Machine-learned estimates follow: all values approximate what the named method would give, and none is a calculation or measurement. Some random noise has been added.

What does ML-predicted HSE06 give for the interstitial-to-cluster binding energy of Ag at an interstitial site trapped by a vacant site bordered by four Zn in substitutional positions in Ge (Fd-3m) (remark: all defects neutral)? 2.76 eV.
For reference, the ML-predicted r2SCAN+rVV10 relaxed work of separation for the Bi(0001)-on-Ta2C(01-12) (anti-CdI2 structure) interface carrying 1.3e15 B atoms per square centimetre (remark: this method has passed no lab check, and failed one on pairs that react) is 1.1 J/m2.
Property: defect-defect binding energy; system: Ta at a site normally held by Ge and Se at a site normally held by Ge side by side in Ge (Fd-3m) (remark: all defects neutral); ML-predicted HSE06 value: 1.31 eV.
Evaluating the neutral complex binding energy for ZrO2 (P21/c) containing the Ba-on-Zr substitution and an interstitial Au atom as nearest neighbours with ML-predicted HSE06 gives 2.24 eV.
